{"compound": "Mg2YIr3", "space_group": "Cmmm", "method": "ML-r²SCAN", "reflectance at the dip [%]": 45.5}
{"compound": "Ta5Ti5NbMo8W", "space_group": "P31m", "method": "ML-r²SCAN", "reflectance at the dip [%]": 52.1}
{"compound": "GaRuZn2", "space_group": "P21/m, monoclinic", "method": "ML-r²SCAN", "reflectance at the dip [%]": 42.1}
{"compound": "CCoHf2", "space_group": "R3m, rhombohedral", "method": "ML-r²SCAN", "reflectance at the dip [%]": 43.7}
{"compound": "AlGa14Pt3Y7Zn28", "space_group": "Cmmm, orthorhombic", "method": "ML-r²SCAN", "reflectance at the dip [%]": 58.2}
{"compound": "Ag2CuAlSe4", "space_group": "I-42m", "method": "ML-r²SCAN", "reflectance at the dip [%]": 5.3}
{"compound": "Ba2MnAl6VOs3", "space_group": "P63/mmc", "method": "ML-r²SCAN", "reflectance at the dip [%]": 41.3}
{"compound": "As3La8PTe4", "space_group": "P-6m2, hexagonal", "method": "ML-r2SCAN+rVV10", "reflectance at the dip [%]": 16.8}
{"compound": "HHfIr3", "space_group": "Cmmm, orthorhombic", "method": "ML-r²SCAN", "reflectance at the dip [%]": 46.6}
{"compound": "Ga2PdTb", "space_group": "P63/mmc, hexagonal", "method": "ML-r²SCAN", "reflectance at the dip [%]": 41.7}
{"compound": "As2Pd7Sb", "space_group": "I4/mmm, tetragonal", "method": "ML-r²SCAN", "reflectance at the dip [%]": 41.5}
{"compound": "Ag4AsBi", "space_group": "F-43m, cubic", "method": "ML-r²SCAN", "reflectance at the dip [%]": 51.5}